Surrogate-model predictions

Al(001) coating on Sc2O3(110) by surrogate r²SCAN+rVV10 (remark: this method failed a lab check: a work of adhesion's change between two substrates) => reversible work per unit area to separate the interface into two free surfaces 1.1 J/m2
Pm-3n Mo3Ga(110) on Fm-3m LiF(100) by surrogate r²SCAN+rVV10 (remark: this method failed a lab check: work of separation) => work per unit area to separate the interface into two free surfaces 0.9 J/m2
P63/mmc Zr(0001) on P-3m1 Nd2O3(0001) by surrogate r²SCAN+rVV10 (remark: this method failed a lab check: work of separation) => work per unit area to separate the interface into two free surfaces 1.9 J/m2
Fe(110) covered by Y5Ge3(10-10) by surrogate r²SCAN+rVV10 => work per unit area to separate the interface into two free surfaces 3.3 J/m2
VFeSb(110) covered by Mo3Si(110) by surrogate r²SCAN+rVV10 (remark: this method failed a lab check: work of separation) => work per unit area to separate the interface into two free surfaces 4.2 J/m2
Pb(001) on Ti-ended Ti2GaC(0001) (211 MAX structure) by surrogate r²SCAN+rVV10 (remark: this method has passed no lab check, and failed one on pairs that react) => reversible work per unit area to separate the interface into two free surfaces 2.6 J/m2
BeAl2O4(100) covered by Nb(100) by surrogate r²SCAN+rVV10 (remark: this method failed a lab check: work of separation) => work per unit area to separate the interface into two free surfaces 2.2 J/m2
Imm2 Cu2GeTe3(010) on R3c BiAlO3(11-20) by surrogate r²SCAN+rVV10 (remark: this method failed a lab check: work of separation) => work per unit area to separate the interface into two free surfaces 0.7 J/m2
Pnma NiGe(011) on Pm-3m LaCd(110) by surrogate r²SCAN+rVV10 => work per unit area to separate the interface into two free surfaces 2.7 J/m2
orthorhombic BaTiO3(100) covered by Cr3C2(001) by surrogate r²SCAN+rVV10 (remark: this method failed a lab check: work of separation) => work per unit area to separate the interface into two free surfaces 3.4 J/m2
InAs(100) covered by ZrRh3(100) by surrogate r²SCAN+rVV10 (remark: this method failed a lab check: work of separation) => work per unit area to separate the interface into two free surfaces 3.4 J/m2
MnPt(101) covered by Al(100) by surrogate r²SCAN+rVV10 => work per unit area to separate the interface into two free surfaces 3.5 J/m2